Estimates, from a fitted model

compound | ML-estimated work function [electron volts]
Eu2I3LiN2Ti, 3.62
TlBi0.6Sb0.4Te2, 4.75
MnH6CNCl3, 4.72
La0.72Ca0.28B6 [Pm-3m], 2.62
WSe1.9S0.1, 5.07
Ce0.01Pr0.99B5.87, 2.93
CaO3Os, 4.41
Bi1.75Sb0.25Te2.12Se0.88, 5.07
GeH5CN2Cl3, 5.18
Ce2Co3RhSi3, 3.46
Cr2.04Se1.8Te1.2, 5.11
DyFeTe3, 4.62
Nd2SiSe4 [P21/c], 4.46
HgH2C2SIN3, 5.09
Sr3Tl, 2.60
La0.25Pr0.75B6, 2.70
S2Sc9, 3.33
CH6NSiCl3, 4.96
BaBi2O4, 4.35
La0.9Sr0.1B6, 2.64
Ga1.82Si0.18O3, 4.91
BiCuP2S6, 5.31
Mo15Rb3S17 [P6_3/m], 3.38
P0.99Sb0.01, 4.27